Calculated results with some random noise added

Within approximate HSE06, a pair made of substitutional C on the Al site and substitutional La on the Al site in alpha-Al₂O₃ (remark: C_Al–La_Al(+3) may not be converged; the host may rearrange around C_Al–La_Al(+3)) is found to have a transition level above valence band (+3/+2) of -0.04 eV.

Within approximate HSE06, a pair made of a substitutional N dopant and a substitutional Se dopant in Si is found to have a transition level above valence band (+1/0) of 1.04 eV.

Ge on Ga's site next to a vacancy of N in wurtzite GaN (P63mc) was studied in approximate HSE06, where its transition level above valence band (+1/0) equals 2.43 eV.

Within approximate HSE06, N on O's site in Cu2O (Pn-3m) is found to have a transition level above valence band (+1/0) of 0.19 eV.

Within approximate HSE06, a pair made of substitutional C on the O site and the H interstitial in orthorhombic HfO₂ (Pca2₁) (remark: the host may rearrange around C_O–H_i(+7); C_O–H_i(+7) may not be converged; C_O–H_i(+5) may not be converged) is found to have a transition level above valence band (+7/+5) of 1.9 eV.

Al on La's site next to Si on La's site in hexagonal La2O3 (P-3m1) was studied in approximate HSE06, where its transition level above valence band (+2/+1) equals 0.69 eV.

Within approximate HSE06, Al on Zr's site next to Si on Hf's site in HfZrO4 (Pc) (an ordered alloy) (remark: some electrons of Al_Zr–Si_Hf(-2) may be the host's own; some electrons of Al_Zr–Si_Hf(-3) may be the host's own) is found to have a transition level above valence band (-2/-3) of 4.77 eV.

A pair made of substitutional Si on the Zr site and substitutional Ti on the Zr site in monoclinic ZrO₂ was studied in approximate HSE06 (remark: the host may rearrange around Si_Zr–Ti_Zr(+2); the host may rearrange around Si_Zr–Ti_Zr(+3)), where its transition level above valence band (+3/+2) equals 0.22 eV.

A pair made of substitutional Hf on the Ga site and substitutional Zn on the Ga site in monoclinic Ga₂O₃ was studied in approximate HSE06, where its transition level above valence band (+1/0) equals 0.81 eV.